These calculated values have been blurred a little, so none is exact

With approximate HSE06, we obtain for the O vacancy directly beside N on the O sublattice in monoclinic HfO2 (P21/c) (remark: the host may rearrange around N_O–v_O(+7); N_O–v_O(+7) may not be converged; the host may rearrange around N_O(+6); N_O(+6) may not be converged) a binding energy (Fermi level at the host's own trapped hole's level) of -1.07 eV.